Calculated results with some random noise added

4H-SiC in P63mc, P on C's site next to interstitial O by approximate DFT-HSE06 (remark: P_C–O_i(+1) is lower with its parts further apart) => E(1+/1-) - E_VBM 1.96 eV
ordered Hf0.5Zr0.5O2 in Pc, No. 7, complex formed by oxygen-site carbon and an oxygen vacancy, an ordered alloy by approximate DFT-HSE06 => E(3+/2+) - E_VBM 2.37 eV
α-Al2O3 in R-3c, No. 167, complex formed by oxygen-site fluorine and oxygen-site nitrogen by approximate DFT-HSE06 => E(2+/1+) - E_VBM 1.12 eV
monoclinic HfO2, complex formed by hafnium-site barium and hafnium-site tantalum by approximate DFT-HSE06 (remark: the host may rearrange around Ba_Hf–Ta_Hf(+2); a lower state of Ba_Hf–Ta_Hf(+2) may be missing; the host may rearrange around Ba_Hf–Ta_Hf(+1)) => E(2+/1+) - E_VBM 0.54 eV